Surrogate-model predictions

Within surrogate HSE06, Co at an interstitial site next to Co at an interstitial site in monoclinic zirconium oxide is found to have a binding energy E_b (neutral defects, energy cost of separating the pair) of 0.4 eV.
Within ML-estimated HSE06, Cu at an interstitial site next to Se at the O position in monoclinic hafnium dioxide is found to have a binding energy E_b ((Se_O-Cu_i)^{4+} formed from Se_O^{2+} + Cu_i^{2+}, energy cost of separating the pair) of -0.52 eV.
Within surrogate HSE06, Na at an interstitial site next to C at an interstitial site in GaN (gallium(III) nitride) is found to have a binding energy E_b (neutral defects, energy cost of separating the pair) of 1.34 eV.
Within surrogate HSE06, Al on Si's site next to Mg on Si's site in 3C-SiC (F-43m) is found to have a binding energy E_b (E_F = E_v + E_g/2, energy cost of separating the pair) of -0.37 eV.